Surrogate-model predictions

{"formula": "Cmcm CaAg(111) on Pnma HfSi(001)", "xc": "estimated r²SCAN+rVV10", "interface separation energy [J/m2]": 1.75}
{"formula": "trigonal CaCd2As2(0001) with a hexagonal MnAs(10-11) overlayer", "xc": "estimated r²SCAN+rVV10", "remark": "this method failed a lab check: work of separation", "interface separation energy [J/m2]": 1.02}
{"formula": "corundum-structured In2O3(0001)/CuZn(110) interface", "xc": "estimated r²SCAN+rVV10", "remark": "this method failed a lab check: a work of adhesion's change between two substrates", "work of interfacial separation per unit area [J/m2]": 1.56}
{"formula": "cubic TlBr(110) with a cubic Lu2Ti2O7(110) overlayer", "xc": "estimated r²SCAN+rVV10", "interface separation energy [J/m2]": 0.47}
{"formula": "P42/mnm MgF2(101) on Fd-3m Ge(100)", "xc": "estimated r²SCAN+rVV10", "interface separation energy [J/m2]": 0.45}
{"formula": "Pm-3m YbIn(111) on P63/mmc V2AlC(0001)", "xc": "estimated r²SCAN+rVV10", "interface separation energy [J/m2]": 3.05}
{"formula": "Fm-3m Au(100) on Pnma IrGe(001)", "xc": "estimated r²SCAN+rVV10", "interface separation energy [J/m2]": 2.41}
{"formula": "Ti(0001) on Sc-ended ScB2(0001) (aluminium diboride structure)", "xc": "estimated r²SCAN+rVV10", "remark": "this method has passed no lab check, and failed one on pairs that react", "work of interfacial separation per unit area [J/m2]": 3.37}
{"formula": "Pm-3m Fe4N(100) on Fm-3m YH2(111)", "xc": "estimated r²SCAN+rVV10", "interface separation energy [J/m2]": 2.28}
{"formula": "I-42d CuInTe2(110) on F-43m BeS(110)", "xc": "estimated r²SCAN+rVV10", "interface separation energy [J/m2]": 0.22}
{"formula": "hexagonal WC(11-20) with a cubic Pd(111) overlayer", "xc": "estimated r²SCAN+rVV10", "interface separation energy [J/m2]": 4.52}
{"formula": "orthorhombic CsPbBr3(010) with a hexagonal MoN(10-10) overlayer", "xc": "estimated r²SCAN+rVV10", "remark": "this method failed a lab check: work of separation", "interface separation energy [J/m2]": 1.15}